Estimates, from a fitted model

For each compound: ML-estimated electrical resistivity [μΩ·cm]; ML-estimated Debye temperature [K]
SrLi2Mg2Si2 is 139, 434
Zr4Mn2O [Fd-3m, No. 227] is 169, 306
GdGe8Ir3Pt3 is 183, 248
Sn2Se is 91, 189
La3Ni2B2N2.6864Pd0.2336 is 68, 321
LiSn2Sb2 is 84, 194
Zr4CuSn2 is 104, 304
NbNiAl5 is 32.4, 509
Ta4InSe8 is 449, 201
In2Pd is 8.0, 224
Sr3Bi is 121, 165
Sc2Ni is 140, 306
La2Ce7Te2 is 162, 158
Y0.9Pr0.1 is 96, 219
Al3PdPr is 32.2, 360
BaCPt3 is 94, 198